Output of a DFT surrogate for real and hypothetical materials (not calculations):

Formula; Space group; System; Theory; Lattice thermal conductivity κ_pure of isotopically pure material [W/mK]
BaZnSe2O8; R-3; at 300 K; ML-r2SCAN; 1.88